Estimates, from a fitted model

Meanwhile, the ML-estimated band gap of NaMgP is 2.00 electron volts. Meanwhile, the ML-estimated band gap of Pnma Y0.92La0.08VO3 is 1.52 electron volts.